Hg7.5As4Br0.5Cl5.5 (RT): ML-estimated band gap = 1.8 electron volts
Sr3PbN [Pm-3m] (RT): ML-estimated lattice constant a = 5.232 angstroms